{"compound": "Sc6Nd2O", "space_group": "Fm-3m", "system": "(111) surface", "method": "ML-r2SCAN", "E_vac − EF [eV]": 3.53}
{"compound": "CaCl4K2", "space_group": "P21/c", "method": "ML-r2SCAN+U+rVV10", "remark": "without LO-TO splitting", "highest Γ-point phonon frequency [cm^-1]": 271}
{"compound": "ordered Cs0.5K0.5Li2Sb", "space_group": "Pmm2", "system": "hydrogen in an interstitial position (H_i)", "method": "ML-r2SCAN with HSE06 band edges", "remark": "further charges may be stable", "donor level (+1/0) above Ev [eV]": 0.35}
{"compound": "LaSi2/GaN (10-10) Schottky junction", "method": "ML-r2SCAN", "interface energy [J/m²]": 0.53}
{"compound": "Zr2VSe4", "space_group": "C2/m", "method": "ML-PBEsol", "bulk resistivity at room temperature [μΩ cm]": 119}
{"compound": "NiO3Te(0 0 1) slab", "space_group": "Pnma", "method": "ML-RPBE", "RPBE-calculated hydrogen adsorption energy ΔE_H* [eV]": 0.68}
{"compound": "AuCaCuZn2", "space_group": "Imm2", "method": "ML-r2SCAN", "shear modulus G [GPa]": 18.7}
{"compound": "Sr2MgAs2", "space_group": "Cmc21", "system": "Ge on As's site", "method": "ML-HSE06", "remark": "further charges may be stable", "acceptor level (0/−1) above Ev [eV]": 0.69}
{"compound": "a-Si-B-Al-O-N (cation ratio Si:B:Al = 60:32:8, N/(N+O) = 0.56)", "method": "ML-r2SCAN with HSE06's shift", "remark": "a learned potential made the glass; this method failed a lab check", "predicted Tauc optical gap [eV]": 4.94}
{"compound": "Ag3Ir5Si7Zr6", "space_group": "Cmm2", "method": "ML-OFR2", "enthalpy of formation [eV/atom]": -0.83}
{"compound": "Ge/AlGaAs (Al content 12.5%) heterojunction, pseudomorphic on Ge(110)", "method": "ML-HSE06+SOC", "remark": "this method failed a lab check", "CBO (Al0.125Ga0.875As − Ge) [eV]": 0.07}
{"compound": "Cd4BeTe5", "space_group": "I-4m2", "method": "ML-G0W0 with spin-orbit coupling", "predicted band gap Eg [eV]": 1.85}